Properties predicted by machine learning for real and hypothetical materials (not simulated directly)

Task: estimate the ML-r²SCAN+rVV10 result for Tl2CeBiSe4 in P2/m, #10.
Answer: hole mass 7.7 m_0

Task: estimate the ML-r2SCAN result for Ga2N3O9F3 in P63/m, #176.
Answer: hole mass 17.2 m_0

Q: What does ML-r2SCAN give for GaAlTiO5 in Pnma, #62?
A: The hole mass is 2.72 m_0.

Q: What does ML-r²SCAN+U give for KInFe(PO4)2 in P21/c, #14?
A: The hole mass is 36 m_0.

Task: estimate the ML-r2SCAN result for SrZnOSe in P63mc, #186.
Answer: hole mass 0.97 m_0

Task: estimate the ML-r2SCAN result for YWO4Cl in C2/m, #12.
Answer: hole mass 1.84 m_0

Task: estimate the ML-r²SCAN+rVV10 result for CaP3NOF18 in P3, #143.
Answer: hole mass 48 m_0

Q: What does ML-r²SCAN+rVV10 give for C6H16N6O10Zn in C2/c, #15?
A: The hole mass is 12.2 m_0.

Q: What does ML-r2SCAN give for Sc3Ag12Ge3BSe9S6 in P1, #1?
A: The hole mass is 1.43 m_0.

Q: What does ML-r2SCAN give for Ba2La6Cu3TiO16 in Cmmm, #65?
A: The hole mass is 2.36 m_0.

Task: estimate the ML-r²SCAN+rVV10 result for C14H18I2N6O6 in P-1, #2.
Answer: hole mass 7.1 m_0

Q: What does ML-r2SCAN give for CaTaNF4 in C2/c, #15?
A: The hole mass is 3.18 m_0.

Task: estimate the ML-r²SCAN+U result for RbScVCl6 in P-31c.
Answer: hole mass 43 m_0

Task: estimate the ML-r²SCAN+rVV10 result for Sr2CdAsP in Cmc21, #36.
Answer: hole mass 0.49 m_0

Q: What does ML-r2SCAN give for LuAl2BiH6F6 in P21/m, #11?
A: The hole mass is 1.04 m_0.

Task: estimate the ML-r²SCAN+rVV10 result for K2TlInSe4 in I-4.
Answer: hole mass 0.88 m_0